Machine-learning estimates, not calculations

Task: estimate the ML-estimated HSE06 result for a C atom occupying a P site next to Ta replacing a Ga atom in 3C-GaP (remark: shallow levels aren't counted).
Answer: +1/0 thermodynamic level (from VBM) 1.25 eV

Q: What does surrogate HSE06 give for a nearest-neighbor pair of Si in place of one Zr atom and substitutional Al on the Zr sublattice in monoclinic ZrO2 (remark: shallow levels aren't counted)?
A: The transition level above valence band (0/-1) is 1.01 eV.

Q: What does surrogate HSE06 give for aluminum on the hafnium site paired with an As_Hf substitution in monoclinic HfO2?
A: The binding energy (Fermi level at mid-gap) is 0.58 eV.

Q: What does surrogate HSE06 give for a nearest-neighbor pair of Y at a Si site and As at an O site in sinoite (Si2N2O) (remark: shallow levels aren't counted)?
A: The E(-1/-2) − E_VBM is 3.92 eV.

Q: What does ML-predicted HSE06 give for a complex of a single Li atom replacing In and Y occupying one In site at nearest-neighbour separation in bixbyite In2O3 [Ia-3]?
A: The equilibrium binding energy at the conduction band's bottom is 0.12 eV.

Task: estimate the ML-predicted HSE06 result for a complex of Sc substituting for Al and Cd occupying one Al site at nearest-neighbour separation in wurtzite AlN [P63mc] (remark: shallow levels aren't counted).
Answer: (0/-1) level measured from the valence band maximum 0.95 eV

Q: What does ML-predicted HSE06 give for niobium at a hafnium site beside an As_O substitution in HfSiO4 [I41/amd]?
A: The binding energy when E_F lies at the valence band's top is -1.36 eV.

Task: estimate the estimated HSE06 result for Ca on the Ga sublattice in the first coordination shell of the O interstitial in InGaZnO4 [P2/m] (an ordered alloy).
Answer: binding energy (positive if they attract) (Ca_Ga(-1) + O_i(+1) → Ca_Ga–O_i(0)) 0.92 eV